Task: estimate the ML-RPBE result for the (101) surface of Zn14BeAl (space group P4/mmm).
Answer: CO adsorption energy (RPBE) -0.36 eV

Q: What does an ML model of the study of adsorption in HSE06+D4 (starting from r2SCAN's structures) give for the (210) surface of SnSb2 (space group Pnma)?
A: The adsorption energy of sulfur from HSE06 with the D4 dispersion correction is -0.14 eV.